According to ML-r2SCAN with HSE06 band edges, a TiGa3/ZnSe (110) Schottky contact (remark: this method failed a lab check) has an electron barrier of 0.83 eV.
According to ML-r2SCAN+rVV10, InAl4As5 (indium aluminum arsenide) (C2, no. 5) has a mean electron effective mass of 0.34 m_e.